Estimated by a model fitted to DFT

Compound & Functional & Remark & Result \\
\hline
V (110)/hexagonal YSi2 (11-20) & surrogate r2SCAN+rVV10 & - & work of interfacial separation 3.41 J m-2 \\
MgCl2 (0001)/KBr (110) & surrogate r2SCAN+rVV10 & - & work of interfacial separation 0.16 J m-2 \\
ScB2 (11-20)/LaH2 (111) & surrogate r2SCAN+rVV10 & - & work of interfacial separation 2.03 J m-2 \\
NdCd (110)/Si3Ge (110) [diamond structure (100)] & surrogate r2SCAN+rVV10 & this method failed a lab check: work of separation & work of interfacial separation 2.26 J m-2 \\
Im-3m Ta(110) on Pnna BiTaO4(010) & surrogate r2SCAN+rVV10 & this method failed a lab check: work of separation & work of interfacial separation 1.79 J m-2 \\
PtS (101)/LaVO4 (001) & surrogate r2SCAN+rVV10 & - & work of interfacial separation 0.71 J m-2 \\
Cu3Au(111) on Nb2C(01−11) (anti-CdI2 structure) & surrogate r2SCAN+rVV10 & this method has passed no lab check, and failed one on pairs that react & work of separation (WoS) 3.05 J m-2 \\
FeNi3 (111)/TbZn (100) & surrogate r2SCAN+rVV10 & - & work of interfacial separation 3.77 J m-2 \\